Formula, Space group, System, Method, Remark, Result
Al-Ga-W-O glass (cation ratio Al:Ga:W = 60:33:7), -, -, ML-r²SCAN, a learned potential made the glass, static dielectric constant 9.7
Sm2Zr2O7, Fd-3m, -, ML-r²SCAN, -, r2SCAN high-frequency relative permittivity 4.43
monolayer h-BN contacted by HfN (100), -, -, ML-r2SCAN+rVV10 with HSE06 band edges, this method failed a lab check, electron injection barrier 0.75 eV
Al8Si3C9, "R-3, no. 148", -, ML-r²SCAN, -, average linear thermal expansivity at room temperature 4.5 10⁻⁶/K
ScTiN2, "Fd-3m, no. 227", "neutral N-site vacancy, N-rich growth conditions", ML-r²SCAN, -, defect formation enthalpy ΔH_f 3.85 eV
Ca(111) on TaC(001) (rock salt structure), -, -, ML-r2SCAN+rVV10, this method failed a lab check, W_sep 1.74 J/m^2
Sr8Sc4OsPt3O24, "P-3m1, no. 164", -, ML-r2SCAN+U, -, ΔE_f -2.65 eV atom⁻¹
TiVFe6, "P4/mmm, no. 123", (101) surface plane, ML-RPBE, -, CO adsorption energy (RPBE) -1.83 eV